At the ML-HSE level, a (110)-oriented surface of orthorhombic SrAlO(BO$_3$) (Ccc2) (from the bulk band edges) shows an ionization potential (IP) of 7.15 eV.
At the ML-r2SCAN+U level, Ni2In2O5 (R3) shows a shear modulus of 71 GPa.
According to ML-r²SCAN, hexagonal Cr$_2$Al$_5$ (0001) (P6$_3$/mmc) has a surface formation energy of 1.47 J/m².
According to ML-r²SCAN, Ni5InGa (P4/mmm) has an estimated VBM–CBM gap of 0.00 eV.
At the ML-r²SCAN level, Ba15Ti5C6N9 (P63/m) shows an average linear thermal expansivity at room temperature of 11.7 10⁻⁶/K.
According to ML-r2SCAN+rVV10 with HSE06 band edges, NiF$_2$ (100) [P4$_2$/mnm] on a SrZrO$_3$ (100) [Pm$\bar{3}$m] substrate, lattice match 3 has a barrier height for holes going from NiF$_2$ to SrZrO$_3$ of -0.90 eV.
At the ML-r2SCAN+rVV10 with HSE06 band edges level, the Zn interstitial (Zn$_{i}$) in orthorhombic Cu$_2$CdGeTe$_2$S$_2$ (Fmm2) (at the defect's most favorable μ limit) (remark: further charges may be stable) shows an energy of defect formation with the Fermi level at the gap centre of 2.25 eV.
At the ML-r2SCAN+rVV10 with HSE06 band edges level, a film of Sb (0001) on lithium niobate-structured LiNbO$_3$ (11$\bar{2}$0) shows a Φ$_{Bn}$ of 1.10 eV.